Rough figures, taken from calculations and perturbed at random.

Checked the approximate HSE06 E_bind (neutral defects, energy cost of separating the pair) for the (Ga_In + H_i) complex in cubic indium oxide and got about 0.5 eV.
Approximate HSE06 E_bind (neutral defects, energy cost of separating the pair) for Se on As's site next to a vacancy of Ga in zinc-blende GaAs (F-43m) (remark: v_Ga can rearrange into a lower defect): about 2.35 eV.
In the case of the (Sn_Si + V_O) complex in α-quartz silica (P3_221, no. 154), the E_bind (neutral defects, energy cost of separating the pair) from approximate HSE06 is 1.84 eV.
We report the approximate HSE06 E_bind (neutral defects, energy cost of separating the pair) for the (Ti_In + H_i) complex in bixbyite indium oxide as -0.73 eV.
In the case of the (Cl_O + Mg_Zr) complex in monoclinic zirconia (P2_1/c, no. 14), the E_bind (neutral defects, energy cost of separating the pair) from approximate HSE06 is 4.8 eV.
Next is the (Al_Si + Si_C) complex in 4H-silicon carbide, where approximate HSE06 puts the E_bind (neutral defects, energy cost of separating the pair) at about 0.57 eV.
In approximate HSE06, the E_bind (neutral defects, energy cost of separating the pair) associated with B on C's site next to O on C's site in C (Fd-3m) is about 5.17 eV.
Going by approximate HSE06, the E_bind (neutral defects, energy cost of separating the pair) for Zn on Al's site next to interstitial H in wurtzite AlN (P63mc) should be about 4.26 eV.
The E_bind (neutral defects, energy cost of separating the pair) obtained with approximate HSE06 for Sn on Ge's site next to interstitial O in zinc-blende SiGe (F-43m, an ordered alloy) (remark: Sn_Ge–O_i(0) can rearrange into a lower defect; Sn_Ge(0) can rearrange into a lower defect) is about -0.29 eV.
For Be on Ga's site next to Se on As's site in zinc-blende GaAs (F-43m), approximate HSE06 gives the E_bind (neutral defects, energy cost of separating the pair) as about 2.45 eV.
[approximate HSE06] The E_bind (neutral defects, energy cost of separating the pair) for Sc on Hf's site next to Y on Hf's site in HfO2 (Pca21) (remark: the host may rearrange around Sc_Hf–Y_Hf(0)) is about 0.6 eV.
Q: What is the approximate HSE06 E_bind (neutral defects, energy cost of separating the pair) for C on Si's site next to interstitial H in 3C-SiC (F-43m)? A: 2.80 eV.
The approximate HSE06 number for the E_bind (neutral defects, energy cost of separating the pair) of the (Mn_Ga + N_i) complex in wurtzite gallium nitride is 1.90 eV.
Here the E_bind (neutral defects, energy cost of separating the pair) for the (N_Se + N_Se) complex in 2H-tungsten diselenide is given by approximate HSE06 as 0.37 eV.
Evaluating the E_bind (neutral defects, energy cost of separating the pair) for the (W_In + F_i) complex in IGZO (P2/m, no. 10, ordered alloy) (remark: F_i can rearrange into a lower defect) with approximate HSE06 gives 3.06 eV.
